Surrogate-model predictions

{"compound": "orthorhombic Nb2C (100)/cubic PbS (100) junction", "method": "ML-predicted r2SCAN+rVV10", "remark": "this method failed a lab check: work of separation", "work of separation per unit area [J m⁻²]": 2.3}
{"compound": "Fm-3m NaBr(100) on Pm-3m Ca3BiN(100)", "method": "ML-predicted r2SCAN+rVV10", "work of separation per unit area [J m⁻²]": 0.5}
{"compound": "Pa-3 PdAs2(100) on Pm-3m NiAl(110)", "method": "ML-predicted r2SCAN+rVV10", "work of separation per unit area [J m⁻²]": 1.9}
{"compound": "orthorhombic Ir3Si4 (100)/tetragonal SmSF (001) junction", "method": "ML-predicted r2SCAN+rVV10", "remark": "this method failed a lab check: work of separation", "work of separation per unit area [J m⁻²]": 1.3}
{"compound": "cubic Cu2O (110)/cubic AlSb (110) junction", "method": "ML-predicted r2SCAN+rVV10", "work of separation per unit area [J m⁻²]": 1.6}
{"compound": "R-3m Y2C(10-14) on Cmce CoGe2(110)", "method": "ML-predicted r2SCAN+rVV10", "work of separation per unit area [J m⁻²]": 2.6}
{"compound": "trigonal BaSb2O6 (10-11)/hexagonal AgCoO2 (0001) junction", "method": "ML-predicted r2SCAN+rVV10", "work of separation per unit area [J m⁻²]": 1.1}
{"compound": "hexagonal NbB2 (10-11)/hexagonal ZrNi3 (10-10) junction", "method": "ML-predicted r2SCAN+rVV10", "work of separation per unit area [J m⁻²]": 4.2}